Properties predicted by machine learning for real and hypothetical materials (not calculations):

[ML-r²SCAN] FeLa2OSb (P4/mmm, #123): ρλ product along the best axis = 27.8 ×10⁻¹⁶ Ω m²
[ML-r²SCAN] Au2PtY (I-4m2, #119): ρλ product along the best axis = 15.1 ×10⁻¹⁶ Ω m²
[ML-r²SCAN] ordered La3In0.8Al0.2 (P4/mmm, #123): ρλ product along the best axis = 16.1 ×10⁻¹⁶ Ω m²
[ML-r²SCAN] Ge3Nb7 (P6_3/mmc, #194): ρλ product along the best axis = 20.5 ×10⁻¹⁶ Ω m²
[ML-r²SCAN] Ho5SSi3 (P6_3/mcm, #193): ρλ product along the best axis = 32.2 ×10⁻¹⁶ Ω m²
[ML-r²SCAN] GeLa3Zn (C222, #21): ρλ product along the best axis = 25.2 ×10⁻¹⁶ Ω m²
[ML-r²SCAN] C2InS3Y6 (C2/m, #12): ρλ product along the best axis = 26.9 ×10⁻¹⁶ Ω m²
[ML-r²SCAN] BCuMo3Pt3Se (C2/m, #12): ρλ product along the best axis = 13.8 ×10⁻¹⁶ Ω m²
[ML-r²SCAN] Ga3Lu5O (I4/mcm, #140): ρλ product along the best axis = 85 ×10⁻¹⁶ Ω m²
[ML-r²SCAN] La2YZr6 (C2/m): ρλ product along the best axis = 14.0 ×10⁻¹⁶ Ω m²
[ML-r²SCAN] Ge10Rh4Sc5 (P4/mbm, #127): ρλ product along the best axis = 14.2 ×10⁻¹⁶ Ω m²
[ML-r²SCAN] Cu14MgNi (Amm2, #38): ρλ product along the best axis = 8.9 ×10⁻¹⁶ Ω m²
[ML-r²SCAN] Cs2La2GeS2 (R-3m): ρλ product along the best axis = 203 ×10⁻¹⁶ Ω m²
[ML-r²SCAN] Ag2CaGePt4 (Cmmm, #65): ρλ product along the best axis = 12.5 ×10⁻¹⁶ Ω m²
[ML-r²SCAN] AgNiSe3 (C2/m, #12): ρλ product along the best axis = 50.1 ×10⁻¹⁶ Ω m²
[ML-r²SCAN] CuNi4Si (C2/m, #12): ρλ product along the best axis = 7.5 ×10⁻¹⁶ Ω m²
[ML-r²SCAN] CaCo3Ga2Sc5Y5 (P2_1, #4): ρλ product along the best axis = 40.3 ×10⁻¹⁶ Ω m²
[ML-r²SCAN] Ba4IrSb3 (Pmm2, #25): ρλ product along the best axis = 47.8 ×10⁻¹⁶ Ω m²
[ML-r²SCAN] Ca2CuMnO6 (P-4m2): ρλ product along the best axis = 38.1 ×10⁻¹⁶ Ω m²
[ML-r²SCAN] PdPt3Rh2 (P4/mmm, #123): ρλ product along the best axis = 4.86 ×10⁻¹⁶ Ω m²
[ML-r²SCAN] CaP2Rh4 (P4_2/mnm, #136): ρλ product along the best axis = 8.0 ×10⁻¹⁶ Ω m²
[ML-r²SCAN] Nb2OPt5 (Amm2): ρλ product along the best axis = 17.6 ×10⁻¹⁶ Ω m²
[ML-r²SCAN] Ga3Ir2La (Cmcm, #63): ρλ product along the best axis = 15.2 ×10⁻¹⁶ Ω m²
[ML-r²SCAN] Ti2Ni8Sn2Au3C5S2 (R3): ρλ product along the best axis = 22.1 ×10⁻¹⁶ Ω m²
[ML-r²SCAN] IrPt4Zr3 (Fdd2, #43): ρλ product along the best axis = 19.9 ×10⁻¹⁶ Ω m²
[ML-r²SCAN] Bi3SeSi2Zr6 (P-4m2, #115): ρλ product along the best axis = 19.7 ×10⁻¹⁶ Ω m²
[ML-r²SCAN] Ag4Ca2In3Sn (P-4m2, #115): ρλ product along the best axis = 11.6 ×10⁻¹⁶ Ω m²
[ML-r²SCAN] Si2Tc13 (P-1, #2): ρλ product along the best axis = 11.1 ×10⁻¹⁶ Ω m²
[ML-r²SCAN] LaYScZn2Cu6 (I4/mmm): ρλ product along the best axis = 10.9 ×10⁻¹⁶ Ω m²
[ML-r²SCAN] Ag35Cr3In2La3Zn12 (P-4m2, #115): ρλ product along the best axis = 17.8 ×10⁻¹⁶ Ω m²
[ML-r²SCAN] Nb3Ru (Immm, #71): ρλ product along the best axis = 8.6 ×10⁻¹⁶ Ω m²
[ML-r²SCAN] Rh5V3 (Cmmm, #65): ρλ product along the best axis = 10.5 ×10⁻¹⁶ Ω m²